| Formula | Symmetry | Functional | Bulk modulus [GPa] |
|---|---|---|---|
| BaSc2Pd3 | P4/mmm | ML-r²SCAN | 78 |
| ZnPt2Cu | R-3m, No. 166 | ML-r²SCAN | 207 |
| YWCo2Sb2 | Pmn21, No. 31 | ML-r²SCAN | 132 |
| Ca4Pt3H12 | Im-3m, No. 229 | ML-r²SCAN | 75 |
| Ca4Mg3Zn | P4/mmm | ML-r²SCAN | 27 |
| Ti2GaMn3 | P4/mmm, No. 123 | ML-r²SCAN | 83 |
| HfVO4 | P2/c, No. 13 | ML-r²SCAN+U | 226 |
| Sr3ScAs3 | P21/c, No. 14 | ML-r²SCAN+rVV10 | 40 |
| Sc2V5Co6Sb7 | I-4m2, No. 119 | ML-r²SCAN | 124 |
| P2Se2S | R3m | ML-r²SCAN+rVV10 | 30 |
| Mn3Pt | I4/mmm | ML-r²SCAN | 126 |
| La4CoSn | F-43m, No. 216 | ML-r²SCAN | 45 |